Machine-learning estimates, not calculations

Compound  Method  Remark  Work of separation [J/m²]
orthorhombic Cu₃Sn(001)/cubic LaPt₂(100) junction  surrogate r2SCAN+rVV10  -  2.45
cubic InSb(100)/cubic GaP(110) junction  surrogate r2SCAN+rVV10  -  0.7
Cu(111) on NaF(001) (rock salt structure)  surrogate r2SCAN+rVV10  this method failed a lab check: a work of adhesion's change between two substrates  0.38
R-3m PtCoO2(01-12) on Pm-3m KZnF3(110)  surrogate r2SCAN+rVV10  this method failed a lab check: work of separation  0.75
Pm-3m MgAg(100) on I41/amd Zr9S2(001)  surrogate r2SCAN+rVV10  -  2.74
orthorhombic Ag₂BaSnS₄(001)/B1 NaI(100) junction  surrogate r2SCAN+rVV10  -  0.25
P-3m1 PtSe2(0001) on P-3m1 Sb2Te(0001)  surrogate r2SCAN+rVV10  -  0.34
MAX-phase Ti₂GaN(0001)/1T-PtTe₂(0001) junction  surrogate r2SCAN+rVV10  -  2.44
Ca(111)/TaSi₂(101̄1) (C40 structure) interface  surrogate r2SCAN+rVV10  this method has passed no lab check, and failed one on pairs that react  2.12
Pmmn Cu3Ge(100) on P-31m SrSb2O6(11-20)  surrogate r2SCAN+rVV10  this method failed a lab check: work of separation  1.41
Ce(111) on MgO(001) (rock salt structure)  surrogate r2SCAN+rVV10  this method failed a lab check: a work of adhesion's change between two substrates  0.95
Fm-3m LaSe(100) on Pm-3m CoGa(110)  surrogate r2SCAN+rVV10  -  1.74